| compound | theory | remark | threshold shift [V] |
|---|---|---|---|
| amorphous SiO₂/HfO₂ with a mixed-oxide dipole layer (75% Ga, 25% Pm) | ML-r2SCAN | a learned potential made the glass; this method failed a lab check; the HfO2 is largely crystalline | -0.101 |
| amorphous SiO₂/HfO₂ with a mixed-oxide dipole layer (75% B, 25% Ga) | ML-r2SCAN | a learned potential made the glass; this method failed a lab check; the HfO2 is largely crystalline | -0.067 |
| amorphous SiO₂/HfO₂ with a mixed-oxide dipole layer (75% W, 25% Dy) | ML-r2SCAN | a learned potential made the glass; this method failed a lab check; the HfO2 is largely crystalline | -0.201 |
| amorphous SiO₂/HfO₂ with a mixed-oxide dipole layer (75% Al, 25% Tc) | ML-r2SCAN | a learned potential made the glass; this method failed a lab check; the HfO2 is largely crystalline | 0.041 |
| amorphous SiO₂/HfO₂ gate stack with 10.9×10¹⁴ cations/cm² in its 50% Be–50% Mg oxide dipole layer | ML-r2SCAN | a learned potential made the glass; this method failed a lab check; the HfO2 is largely crystalline | -0.148 |
| amorphous SiO₂/HfO₂ with a mixed-oxide dipole layer (75% Gd, 25% Sr) | ML-r2SCAN | a learned potential made the glass; this method failed a lab check; the HfO2 is largely crystalline | -0.671 |
| BO_x-inserted amorphous SiO₂/HfO₂ at a cation dose of 3.6×10¹⁴ cm⁻² | ML-r2SCAN | a learned potential made the glass; this method failed a lab check; the HfO2 is largely crystalline | -0.140 |
| amorphous SiO₂/HfO₂ gate stack with 3.6×10¹⁴ cations/cm² in its 50% Cs–50% Ti oxide dipole layer | ML-r2SCAN | a learned potential made the glass; this method failed a lab check; the HfO2 is largely crystalline | -1.132 |
| amorphous SiO₂/HfO₂ with a mixed-oxide dipole layer (75% Ba, 25% Yb) | ML-r2SCAN | a learned potential made the glass; this method failed a lab check; the HfO2 is largely crystalline | -1.164 |
| amorphous SiO₂/HfO₂ with a mixed-oxide dipole layer (50% Nb, 50% Te) | ML-r2SCAN | a learned potential made the glass; this method failed a lab check; the HfO2 is largely crystalline | -0.635 |
| amorphous SiO₂/HfO₂ with a mixed-oxide dipole layer (75% W, 25% Y) | ML-r2SCAN | a learned potential made the glass; this method failed a lab check; the HfO2 is largely crystalline | -0.220 |
| amorphous SiO₂/HfO₂ with a mixed-oxide dipole layer (50% Be, 50% Nb) | ML-r2SCAN | a learned potential made the glass; this method failed a lab check; the HfO2 is largely crystalline | -0.029 |